Estimated by a model fitted to DFT

tetragonal ZrO2, mobile interstitial Re with charge 0 | estimated HSE06 | activation energy for migration 1.74 eV
SiC (F-43m), Cr_C with a neighbouring V_C [+3], 3C | ML-estimated HSE06 | migration barrier 6.09 eV
alpha-quartz SiO2 (P3221), Li substituting for Si with P substituting for Si as its nearest neighbour | surrogate HSE06 | binding energy (positive if they attract) (Li_Si(-1) + P_Si(+1) → Li_Si–P_Si(0)) 2.06 eV
alpha-Al2O3 (R-3c), nearest-neighbour configuration of Te substituting for O and one Si atom in place of a host O atom | estimated HSE06 | defect-pair binding energy for Si_O(-2) + Te_O(0) → Si_O–Te_O(-2) 1.02 eV
monoclinic HfO2 (P21/c), Ta atom occupying a Hf site paired with a Ni_i interstitial | estimated HSE06 | charge-conserving binding energy for Ta_Hf(+1) + Ni_i(+2) → Ta_Hf–Ni_i(+3) -0.38 eV
diamond cubic Si (Fd-3m), nearest-neighbor pair of interstitial silicon and interstitial manganese | ML-estimated HSE06 | binding energy of the pair in charge state 0 2.36 eV
cubic Sc2O3 (Ia-3), nitrogen on the oxygen site paired with a Mn_i interstitial | surrogate HSE06 | pair binding energy at total charge +7 -2.32 eV
zinc-blende GaAs, Al_Ga-Mn_i complex | surrogate HSE06 | binding energy when E_F lies at the valence band's top 0.07 eV
MgO (Fm-3m), complex of P substituting for O and an O_i interstitial | ML-HSE06 | binding energy, neutral complex from neutral partners 1.29 eV
TiO2 (I41/amd), Sn migration by the interstitial mechanism, anatase, charge +2 | ML-estimated r2SCAN | diffusion barrier 1.22 eV
C-type Y2O3, one K atom in an interstitial position paired with the Ca_Y substitutional defect at nearest-neighbour distance | ML-predicted HSE06 (remark: shallow levels aren't counted) | transition level above valence band (+1/0) 0.38 eV
diamond, chromium atom at an interstitial site beside a Cl_i interstitial | estimated HSE06 (remark: shallow levels aren't counted) | ε(+1/0) − E_V 3.68 eV
Ge-I, As_Ge-N_i complex | surrogate HSE06 | binding energy (positive if they attract) (As_Ge(+1) + N_i(-1) → As_Ge–N_i(0)) 0.71 eV
wurtzite GaN, C on N's site next to interstitial C | ML-estimated HSE06 | binding energy, neutral complex from neutral partners 2.76 eV
bulk hexagonal BN, Be_B-Cr_i complex | ML-predicted HSE06 (remark: shallow levels aren't counted) | 0/-1 level relative to the VBM 4.98 eV
wurtzite AlN, Zn occupying one Al site as a nearest neighbour of Si occupying one Al site | ML-estimated HSE06 | energy gain upon Si_Al(+1) + Zn_Al(0) → Si_Al–Zn_Al(+1) 0.16 eV
tetragonal SrTiO3, nearest-neighbor pair of an extra, interstitial Be atom and an Al_Ti substitution | surrogate HSE06 | binding energy at E_F = the host's own trapped hole's level 0.18 eV
α-SnO (P4/nmm), nearest-neighbour configuration of substitutional Be on the Sn site and the Li interstitial | surrogate HSE06 | binding energy (positive if they attract) (Be_Sn(-2) + Li_i(+1) → Be_Sn–Li_i(-1)) 0.91 eV
B4 ZnO, S_O-Sn_Zn complex | ML-estimated HSE06 | binding energy when E_F lies at the valence band's top -0.19 eV
zinc-blende InP, nearest-neighbour configuration of the Sb_In substitutional defect and a vacant P site | ML-estimated HSE06 (remark: shallow levels aren't counted) | location of ε(+2/+1) above the valence band edge 0.43 eV
wurtzite BeO, single Be vacancy paired with an extra K atom between lattice sites at nearest-neighbour distance | surrogate HSE06 | binding energy (positive if they attract) (between neutral defects) 9.62 eV
β-Ga2O3 (C2/m), interstitial Cl atom next to a single Ti atom replacing Ga | surrogate HSE06 (remark: shallow levels aren't counted) | transition level above valence band (+1/0) 3.01 eV
InGaZnO4 (P2/m), complex of Nb on the Zn site and Sn in place of one Ga atom, an ordered alloy | surrogate HSE06 | neutral binding energy -0.24 eV
cuprite (Cu2O), Ge replacing a Cu atom paired with substitutional Re on the Cu sublattice | ML-predicted HSE06 | binding energy with the Fermi level at mid-gap -0.01 eV
SiGe, ordered as zinc blende (the real alloy is random), Sb on Si's site next to interstitial Na | surrogate HSE06 | binding energy with pair and constituents neutral 0.1 eV